Formula & Symmetry & System & Functional & E_surf [J/m2] \\
\hline
RbIO3 & R3m & (11-20) surface & ML-r2SCAN+rVV10 & 0.39 \\
YMgSb₂ & P4/nmm & (001) surface & ML-r2SCAN+rVV10 & 0.72 \\
NiCuTe2 & P-3m1 & (01-11) surface & ML-DFT (r2SCAN) & 0.36 \\
MnFe₄CoSi₃Ge₃ & P3m1 & (011̄3) surface & ML-DFT (r2SCAN) & 1.42 \\
TiGa & Pm3̄m & (211) surface & ML-DFT (r2SCAN) & 1.62 \\
TaW₃N₆ & P6₃/mcm & (0001) surface & ML-DFT (r2SCAN) & 2.26 \\
La₄ZnSe₂S & P2/m & (110) surface & ML-r2SCAN+rVV10 & 0.89 \\
SrCu₃Al₅ & Cmcm & (130) surface & ML-DFT (PBEsol) & 1.25 \\
Y₂Mn₅Co₁₂ & R3̄m & (101̄1) surface & ML-DFT (r2SCAN) & 1.94 \\
Ba₄Y₂Zr₂U₂Pd₂O₁₉ & P1̄ & (010) surface & ML-DFT (r2SCAN) & 1.03 \\
La₆Ti₃Al₁₆FeIr₂ & R3m & (101̄7) surface & ML-DFT (r2SCAN) & 1.35 \\
Y3Pt8Rh19 & P63/mmc & (10-10) surface & ML-DFT (r2SCAN) & 2.00 \\
Rb₂CdMg₄As₄ & Cmcm & (111) surface & ML-DFT (r2SCAN) & 0.45 \\
LaNi₂P₂ & I4/mmm & (103) surface & ML-DFT (r2SCAN) & 0.86 \\
Cs₃TaS₂ & R3m & (0001) surface & ML-r2SCAN+rVV10 & 0.15 \\
BaLuBe₂PoH₇ & P2 & (021) surface & ML-DFT (r2SCAN) & 0.46 \\